Surrogate-model predictions

Pt(100) grown on PtSn(101̄1) was studied in ML-estimated r2SCAN+rVV10, where its ideal work of separation (W_sep) equals 3.5 J m-2. Mo₂N(100) grown on ZrH₂(101) was studied in ML-estimated r2SCAN+rVV10, where its ideal work of separation (W_sep) equals 3 J m-2. Within ML-estimated r2SCAN+rVV10, Pnma PdSi(011) on Pnnm Ti2Se(010) is found to have an ideal work of separation (W_sep) of 2.9 J m-2. Within ML-estimated r2SCAN+rVV10, NiSi(011) grown on NbAs(101) is found to have an ideal work of separation (W_sep) of 2.5 J m-2. Rh(001) on ReO3(110) (rhenium trioxide structure) was studied in ML-estimated r2SCAN+rVV10 (remark: this method has passed no lab check, and failed one on pairs that react), where its separation work equals 1.4 J m-2. Within ML-estimated r2SCAN+rVV10, Mg(0001) grown on LaMg(110) is found to have an ideal work of separation (W_sep) of 1.5 J m-2. Within ML-estimated r2SCAN+rVV10, Nb₅Ge₃(110) grown on Pd₁₆S₇(110) is found to have an ideal work of separation (W_sep) of 4 J m-2. Within ML-estimated r2SCAN+rVV10, TlBr(110) grown on Cu₂SnS₃(010) is found to have an ideal work of separation (W_sep) of 0.6 J m-2. Within ML-estimated r2SCAN+rVV10, P63/mmc C(0001) on Fm-3m SnTe(111) (remark: this method failed a lab check: work of separation) is found to have an ideal work of separation (W_sep) of 0.3 J m-2. Within ML-estimated r2SCAN+rVV10, Mg₄Ta₂O₉(0001) grown on BeO(0001)B is found to have an ideal work of separation (W_sep) of 2 J m-2. F-43m CuI(110) on Fm-3m Na2Se(111) was studied in ML-estimated r2SCAN+rVV10, where its ideal work of separation (W_sep) equals 0.2 J m-2. Be(0001) deposited on fluorite-structured PbF₂(110) was studied in ML-estimated r2SCAN+rVV10 (remark: this method failed a lab check: a work of adhesion's change between two substrates), where its separation work equals 0.4 J m-2. Within ML-estimated r2SCAN+rVV10, Pd₇Se₂(001) grown on Sr₃Ti₂O₇(001) (remark: this method failed a lab check: work of separation) is found to have an ideal work of separation (W_sep) of 1.2 J m-2. Within ML-estimated r2SCAN+rVV10, Rh(001) deposited on orthorhombic perovskite-structured CaZrO₃(001) (remark: this method failed a lab check: a work of adhesion's change between two substrates) is found to have a separation work of 1.7 J m-2. Within ML-estimated r2SCAN+rVV10, Pt(111) grown on Mo₂B(101) is found to have an ideal work of separation (W_sep) of 5.1 J m-2. Within ML-estimated r2SCAN+rVV10, Pm-3m MgPd(100) on P-3m1 Ti2O(10-10) is found to have an ideal work of separation (W_sep) of 4.1 J m-2.